NdBiO4 (C2/c, monoclinic), (001) surface by ML-r2SCAN (remark: 4f levels left out) → ionization energy 6.52 eV
In2GeS3 (Cmc2_1, orthorhombic), (100) surface by ML-r2SCAN → ionization energy 5.07 eV
BaBi2Se4 (Pnma, orthorhombic), (100) surface by ML-r2SCAN → ionization energy 4.74 eV
KLiZrSe3 (P2_1/m, monoclinic), (100) surface by ML-r2SCAN → ionization energy 3.18 eV
MgSi2C2 (R-3m, rhombohedral), (0001) surface by ML-r2SCAN → ionization energy 3.36 eV
GeW2O8 (P-3m1, trigonal), (01-12) surface by ML-r2SCAN → ionization energy 9.04 eV
Nb3GeMo2O13F3 (Pmm2, orthorhombic), (021) surface by ML-r2SCAN+rVV10 → ionization energy 7.14 eV
NaMgSCl (Pnma, orthorhombic), (101) surface by ML-r2SCAN → ionization energy 5.46 eV
BiGaO3 (P2/c, monoclinic), (30-1) surface by ML-r2SCAN → ionization energy 6.03 eV
K5Si6Ge4Se20 (C2/m, monoclinic), (001) surface by ML-r2SCAN+rVV10 → ionization energy 5.24 eV
Ba4Ta3S7 (Fm-3m, cubic), (100) surface by ML-r2SCAN → ionization energy 2.60 eV
Sr3GeO5 (P4/ncc, tetragonal), (100) surface by ML-r2SCAN → ionization energy 3.49 eV
CsVO3 (P4mm, tetragonal), (115) surface by ML-r2SCAN+rVV10 → ionization energy 5.60 eV
Y6TiCd2Ge2Te3O14 (Pna2_1, orthorhombic), (011) surface by ML-r2SCAN → ionization energy 4.85 eV
ordered MgTe0.5S0.5 (P3m1, trigonal), (10-11) surface by ML-r2SCAN+rVV10 → ionization energy 5.72 eV
TlGaO3 (R-3), (11-20) surface by ML-r2SCAN → ionization energy 7.01 eV
TiMnO4(OF) (P-1, triclinic), (012) surface by ML-r2SCAN+U+rVV10 → ionization energy 8.44 eV
AlIrBr6 (C2, monoclinic), (20-1) surface by ML-r2SCAN+rVV10 → ionization energy 6.44 eV
Be2Zn8Te12Se (Pmn2_1, orthorhombic), (120) surface by ML-r2SCAN → ionization energy 5.22 eV
K16Hg5Bi8 (P4/mmm), (113) surface by ML-r2SCAN+rVV10 → ionization energy 2.65 eV
NaCu2NbSe4 (P-42m), (001) surface by ML-r2SCAN → ionization energy 3.70 eV
Li5SbTe (P4/mmm, tetragonal), (102) surface by ML-r2SCAN+rVV10 → ionization energy 3.48 eV
BeGeSb2 (I-42d, tetragonal), (110) surface by ML-r2SCAN → ionization energy 4.84 eV
HfGeS4 (P21/c), (010) surface by ML-r2SCAN → ionization energy 6.65 eV
Na2AgZn2NbO6 (C2/m, monoclinic), (11-1) surface by ML-r2SCAN → ionization energy 4.64 eV
Sc2SiO5 (Pnma, orthorhombic), (100) surface by ML-r2SCAN → ionization energy 7.12 eV
Pd2InO2(GaO3) (Pbam), (201) surface by ML-r2SCAN → ionization energy 5.27 eV
Ca4Si9Ge3O28 (Cm), (001) surface by ML-r2SCAN → ionization energy 6.38 eV
ZnHfO3 (R-3), (3-1-21) surface by ML-r2SCAN → ionization energy 6.81 eV
ZnGa4P4S (R3m, rhombohedral), (11-20) surface by ML-r2SCAN+rVV10 → ionization energy 5.62 eV
KLaTi2O6 (C2/c), (101) surface by ML-r2SCAN → ionization energy 6.05 eV
LiKTe (P4/nmm, tetragonal), (101) surface by ML-r2SCAN+rVV10 → ionization energy 3.85 eV